Machine-learning estimates, not calculations

formula  theory  remark  result
Fe(110) on top of YSi(111)  ML-predicted r2SCAN+rVV10  this method has passed no lab check, and failed one on pairs that react  ideal work of separation (W_sep) 3.13 J m⁻²
Ir(001) on top of Sc-terminated ScB2(0001)  ML-predicted r2SCAN+rVV10  this method has passed no lab check, and failed one on pairs that react  ideal work of separation (W_sep) 5.99 J m⁻²
γ′-Cu3Al(001)/hexagonal CaAgP(10-10) junction  ML-predicted r2SCAN+rVV10  this method failed a lab check: work of separation  separation work 2.14 J m⁻²
cubic TbHg(111)/hexagonal Li3As(0001) junction  ML-predicted r2SCAN+rVV10  this method failed a lab check: work of separation  separation work 1.28 J m⁻²